Machine-learning estimates, not calculations

{"compound": "CuAu(101) on top of diamond-structured C(001)", "method": "ML-r2SCAN+rVV10", "remark": "this method failed its lab check", "ideal work of separation [J/m2]": 2.36}
{"compound": "film of TaN(10-10) [P-62m] on Ta2Si(112)", "method": "ML-r2SCAN+rVV10", "ideal work of separation [J/m2]": 5.47}
{"compound": "P63/mmc Hf(10-10) on Pm-3m Ni3Ge(100)", "method": "ML-r2SCAN+rVV10", "ideal work of separation [J/m2]": 5.39}
{"compound": "film of Pt2Ge3(100) on Pt5Se4(001)", "method": "ML-r2SCAN+rVV10", "ideal work of separation [J/m2]": 1.64}
{"compound": "Pnma Co2Si(100) on Pm-3m Na3OCl(100)", "method": "ML-r2SCAN+rVV10", "remark": "this method failed a lab check: work of separation", "ideal work of separation [J/m2]": 2.14}
{"compound": "film of LuS(100) on Ti5Se4(110)", "method": "ML-r2SCAN+rVV10", "ideal work of separation [J/m2]": 0.96}
{"compound": "film of Sc2C(0001) on CoAsS(010)", "method": "ML-r2SCAN+rVV10", "remark": "this method failed a lab check: work of separation", "ideal work of separation [J/m2]": 3.22}
{"compound": "film of Mg(0001) on Tl(10-11)", "method": "ML-r2SCAN+rVV10", "ideal work of separation [J/m2]": 0.98}
{"compound": "film of NiSi(111) on Na2O(111)", "method": "ML-r2SCAN+rVV10", "remark": "this method failed a lab check: work of separation", "ideal work of separation [J/m2]": 1.08}
{"compound": "P63/mmc BaAgSb(10-10) on Fm-3m Cs2PtCl6(110)", "method": "ML-r2SCAN+rVV10", "ideal work of separation [J/m2]": 0.96}
{"compound": "film of TmMg(100) on Tm2O2S(0001)", "method": "ML-r2SCAN+rVV10", "remark": "this method failed a lab check: work of separation", "ideal work of separation [J/m2]": 2.27}
{"compound": "Im-3m V(110) on Cmcm BaZnOS(110)", "method": "ML-r2SCAN+rVV10", "remark": "this method failed a lab check: work of separation", "ideal work of separation [J/m2]": 2.93}